Al(110)/single-layer PdSe2 by ML-r2SCAN+rVV10 with HSE06 band edges (remark: this method failed a lab check) => E_c − E_F at the interface 0.87 eV
Ag(111)/single-layer SnSe2 by ML-r2SCAN+rVV10 with HSE06 band edges (remark: this method failed a lab check) => E_c − E_F at the interface 0.00 eV
Sb(0001)/single-layer BiOI by ML-r2SCAN+rVV10 with HSE06 band edges (remark: this method failed a lab check) => E_c − E_F at the interface -0.25 eV
monolayer BiOCl on Pt(100) by ML-r2SCAN+rVV10 with HSE06 band edges (remark: this method failed a lab check) => E_c − E_F at the interface 0.16 eV
Nb(110)/single-layer GaSe by ML-r2SCAN+rVV10 with HSE06 band edges (remark: this method failed a lab check) => E_c − E_F at the interface 1.47 eV
monolayer antimonene on NiSi2(111) by ML-r2SCAN+rVV10 with HSE06 band edges (remark: this method failed a lab check) => E_c − E_F at the interface 0.89 eV
Os(10-10)/single-layer GaTe by ML-r2SCAN+rVV10 with HSE06 band edges (remark: this method failed a lab check) => E_c − E_F at the interface 0.85 eV
monolayer PtS2 on Pd(100) by ML-r2SCAN+rVV10 with HSE06 band edges (remark: this method failed a lab check) => E_c − E_F at the interface 1.23 eV
Bi(01-12)/single-layer α-In2Se3 (octahedral In down) by ML-r2SCAN+rVV10 with HSE06 band edges (remark: this method failed a lab check) => E_c − E_F at the interface -0.43 eV
ZrSiS/single-layer WS2 by ML-r2SCAN+rVV10 with HSE06 band edges (remark: this method failed a lab check) => E_c − E_F at the interface 1.09 eV
AuAl2(111)/single-layer PtTe2 by ML-r2SCAN+rVV10 with HSE06 band edges (remark: this method failed a lab check) => E_c − E_F at the interface 0.79 eV
Ir(110)/single-layer HfSe2 by ML-r2SCAN+rVV10 with HSE06 band edges (remark: this method failed a lab check) => E_c − E_F at the interface 0.42 eV
Td-WTe2/single-layer MoSSe (Se side down) by ML-r2SCAN+rVV10 with HSE06 band edges (remark: this method failed a lab check) => E_c − E_F at the interface 0.97 eV
monolayer PtS2 on Ta(111) by ML-r2SCAN+rVV10 with HSE06 band edges (remark: this method failed a lab check) => E_c − E_F at the interface 2.06 eV
NbSe2/single-layer SnSe2 by ML-r2SCAN+rVV10 with HSE06 band edges (remark: this method failed a lab check) => E_c − E_F at the interface 0.61 eV
monolayer MoTe2 on Td-WTe2 by ML-r2SCAN+rVV10 with HSE06 band edges (remark: this method failed a lab check) => E_c − E_F at the interface 0.97 eV
PdBi2/single-layer WS2 by ML-r2SCAN+rVV10 with HSE06 band edges (remark: this method failed a lab check) => E_c − E_F at the interface 0.34 eV
Ni(111)/single-layer PdSe2 by ML-r2SCAN+rVV10 with HSE06 band edges (remark: this method failed a lab check) => E_c − E_F at the interface 1.03 eV
1T-TaS2/single-layer α-In2Se3 (tetrahedral In down) by ML-r2SCAN+rVV10 with HSE06 band edges (remark: this method failed a lab check) => E_c − E_F at the interface 1.10 eV
monolayer GeS on Sn(101) by ML-r2SCAN+rVV10 with HSE06 band edges (remark: this method failed a lab check) => E_c − E_F at the interface 1.02 eV
ZrSiTe/single-layer MoSSe (Se side down) by ML-r2SCAN+rVV10 with HSE06 band edges (remark: this method failed a lab check) => E_c − E_F at the interface 1.32 eV
monolayer GaS on PtTe by ML-r2SCAN+rVV10 with HSE06 band edges (remark: this method failed a lab check) => E_c − E_F at the interface 1.18 eV
Bi(0001)/single-layer MoTe2 by ML-r2SCAN+rVV10 with HSE06 band edges (remark: this method failed a lab check) => E_c − E_F at the interface 0.30 eV